Surrogate-model predictions

Compound	Functional	Remark	Work of separation per unit area [J m⁻²]
hexagonal K3P(10-10) on top of hexagonal MoSe2(0001)	ML-estimated r2SCAN+rVV10	-	0.4
NaCl-type TbTe(100) on top of sillenite Bi12GeO20(100)	ML-estimated r2SCAN+rVV10	this method failed a lab check: work of separation	1.4